## HgTlTe (100) (P2₁/c, No. 14)
ML-DFT-r2SCAN results
ionization potential: 4.30 eV

## NdEuSc2O6 (Pmn21), (010) surface
ML-DFT-r2SCAN results
remark: 4f levels left out
ionization potential: 5.41 eV

## gallium(III) phosphate (100) (P2₁/c, No. 14)
ML-DFT-r2SCAN results
ionization potential: 8.48 eV

## CdBiSbO₆ (0001) (P312, No. 149)
ML-DFT-r2SCAN results
ionization potential: 7.71 eV

## 3C-aluminium nitride (110)
ML-DFT-r2SCAN results
ionization potential: 5.87 eV

## CuAs₂O₆ (011) (P2₁/c, No. 14)
ML-DFT-r2SCAN results
ionization potential: 7.65 eV

## ScAsO₄·2H₂O (101) (P2₁/c, No. 14)
ML-r2SCAN+rVV10 results
ionization potential: 7.38 eV

## AgHgSF (Pmma), (100) surface
ML-r2SCAN+rVV10 results
ionization potential: 5.74 eV

## SnCa₂I₆ (10-12) (P-31m, No. 162)
ML-r2SCAN+rVV10 results
ionization potential: 6.20 eV

## HfCu₂Sr₂Se₅ (113) (C2/m, No. 12)
ML-DFT-r2SCAN results
ionization potential: 4.57 eV

## CdZn₃Se₄ (010) (Pmn2₁, No. 31)
ML-r2SCAN+rVV10 results
ionization potential: 5.94 eV

## BiYO₃ (10-11) (P6₃/m, No. 176)
ML-DFT-r2SCAN results
ionization potential: 5.04 eV

## AgNd₂KS₄ (201) (Cmcm, No. 63)
ML-r2SCAN+rVV10 results
remark: 4f levels left out
ionization potential: 4.83 eV

## IrSc₂Na₃O₆ (101) (C2/m, No. 12)
ML-r2SCAN+rVV10 results
ionization potential: 3.46 eV

## Bi₂TeSeS (10-1) (P1, No. 1)
ML-r2SCAN+rVV10 results
ionization potential: 5.31 eV

## HgSn₂Ag₂CuLi₂S₈ (10-1) (P-1, No. 2)
ML-r2SCAN+rVV10 results
ionization potential: 5.71 eV